A fitted model's guesses (not calculations):

Im-3m Li(111) on P63/mmc Mg(0001) by ML-r2SCAN+rVV10 (remark: this method failed a lab check) => W_sep 1.11 J/m^2
Ag₂O (100) [Pn3̄m]/MgSiAs₂ (001) [I4̄2d] interface by ML-r2SCAN+rVV10 (remark: this method failed a lab check) => W_sep 2.59 J/m^2
InSe (0001) [P6₃/mmc]/Zn₂SnO₄ (010) [Imma] [spinel (110)] interface by ML-r2SCAN+rVV10 (remark: this method failed a lab check) => W_sep 0.48 J/m^2
CoGe (001) [C2/m]/HfTe₂ (0001) [P3̄m1] interface, fit 2 by ML-r2SCAN+rVV10 (remark: this method failed a lab check) => W_sep 1.24 J/m^2
Cu (110) [Fm3̄m]/CaTa₄O₁₁ (101̄2) [P6₃22] interface by ML-r2SCAN+rVV10 (remark: this method failed a lab check) => W_sep 1.26 J/m^2
P63mc BeO(0001)A on Fm-3m Co2FeSi(111) by ML-r2SCAN+rVV10 (remark: this method failed a lab check) => W_sep 2.69 J/m^2
SiO₂ (001) [P4₁2₁2]/BaHBr (001) [P4/nmm] interface, fit 2 by ML-r2SCAN+rVV10 (remark: this method failed a lab check) => W_sep 1.01 J/m^2
ScAlN₂ (010) [Pmc2₁] [wurtzite (10-10)]/AlInP₂ (100) [P4̄m2] [zincblende (110)] interface by ML-r2SCAN+rVV10 (remark: this method failed a lab check) => W_sep 1.65 J/m^2
Mg (0001) [P6₃/mmc]/CdBr₂ (0001) [P6₃mc] [4H polytype] interface by ML-r2SCAN+rVV10 (remark: this method failed a lab check) => W_sep 0.18 J/m^2
Fm-3m LiBr(100) on Fm-3m YP(100) by ML-r2SCAN+rVV10 (remark: this method failed a lab check) => W_sep 0.55 J/m^2
NiWO₄ (120) [P2/c]/RbLaO₂ (0001) [R3̄m] interface by ML-r2SCAN+rVV10 (remark: this method failed a lab check) => W_sep 0.41 J/m^2
Pnma PtSi(101) on Fd-3m Gd2Ti2O7(100) by ML-r2SCAN+rVV10 (remark: this method failed a lab check) => W_sep 1.16 J/m^2